Formula & Symmetry & Functional & Rigidity modulus [GPa] \\
\hline
Ho₅Pt₃ & P4/ncc, no. 130 & ML-r²SCAN & 20.4 \\